Machine-learning estimates, not calculations

ML-r2SCAN+rVV10 predicts that a NaCl-type TbN(100)/tetragonal Ba₃In₂O₆(001) junction has a separation work of 0.86 J/m2.
ML-r2SCAN+rVV10 predicts that a rhombohedral RbNdSe₂(0001)/monoclinic BiO₂(111) junction has a separation work of 0.63 J/m2.
ML-r2SCAN+rVV10 predicts that a cubic PdCu₃(110)/3C-Ag(110) junction has a separation work of 2.45 J/m2.
ML-r2SCAN+rVV10 gives a hexagonal close-packed Lu(0001)/rhombohedral Sr₂NI(0001) junction (remark: this method failed a lab check: work of separation) a separation work of 0.6 J/m2.
ML-r2SCAN+rVV10 gives I4/mmm Hf3Te2(001) on Fm-3m Rh(111) a separation work of 1.55 J/m2.
ML-r2SCAN+rVV10 gives C2/m As2Te3(100) on P4mm BaTiO3(100) a separation work of 0.31 J/m2.
ML-r2SCAN+rVV10 gives P63/mmc Sc2O2S(0001) on R-3m CdCN2(01-12) a separation work of 0.62 J/m2.
ML-r2SCAN+rVV10 predicts that a trigonal HfTe₂(0001)/tetragonal Si₃Ge(210) [diamond structure (310)] junction (remark: this method failed a lab check: work of separation) has a separation work of 0.52 J/m2.
ML-r2SCAN+rVV10 gives Im-3m W(111) on Pm-3m AuZn(111) a separation work of 4.17 J/m2.
ML-r2SCAN+rVV10 predicts that a hexagonal YSi₂(101̄0)/tetragonal BaWO₄(001) junction (remark: this method failed a lab check: work of separation) has a separation work of 0.53 J/m2.
ML-r2SCAN+rVV10 predicts that an orthorhombic YGe(001)/hexagonal Zr(101̄0) junction has a separation work of 2.76 J/m2.
ML-r2SCAN+rVV10 predicts that Rh(001) on Ti-ended Ti2SnC(0001) (211 MAX structure) (remark: this method has passed no lab check, and failed one on pairs that react) has an ideal work of separation (W_sep) of 6.25 J/m2.